Properties predicted by machine learning for materials that may not exist:

* InₓGa₁₋ₓN (x = 0.125)–In₀.₁₈₇₅Al₀.₅Ga₀.₃₁₂₅N heterointerface on GaN(0001): ML-HSE06 + spin-orbit coupling (remark: this method failed a lab check) hole barrier from the first layer into the second 0.27 eV